Values estimated by a neural network for possibly hypothetical materials (not simulated directly):

formula  symmetry  theory  remark  maximum zone-center phonon frequency (no LO-TO splitting) [1/cm]
triclinic Al2Si2NiPd  P1  ML-r²SCAN  without LO-TO splitting  401
rhombohedral CdGa4As4S  R3m  ML-HSE06+D3  without LO-TO splitting  345
tetragonal CaGa2F8  P4/mcc  ML-r²SCAN  without LO-TO splitting  647
monoclinic Na4Mn2H3F9  P21  ML-r²SCAN+U  without LO-TO splitting  2339
orthorhombic SrIn  Cmcm  ML-r²SCAN  without LO-TO splitting  141
orthorhombic ScGe  Pnma  ML-r²SCAN  without LO-TO splitting  260
rhombohedral Y3Nb4Ni2Ge3  R-3m  ML-r²SCAN  without LO-TO splitting  267
PbO  Pmn21  ML-r²SCAN+rVV10  without LO-TO splitting  448